Compound; Method; γ_int [J/m²]
Hf3Si2 on 4H-SiC(0001); ML-r2SCAN; 1.83